crystal	symmetry	case	method	remark	result
ML SnS2/PdTe2 interface	-	-	ML-r2SCAN+rVV10	-	unrelaxed work of separation 0.2 J/m²
SmSiBO5	P31	B and Si on each other's sites, charge: 0	ML-r2SCAN	-	energy to exchange two nearby atoms 1.4 eV
non-crystalline Ge56P8Sb5S31	-	-	ML-r2SCAN with HSE06's shift	a learned potential made the glass; this method failed a lab check	predicted Tauc gap 0.5 eV
CoMnSO6	C2/c	-	ML-r2SCAN+U	-	predicted band gap 0.4 eV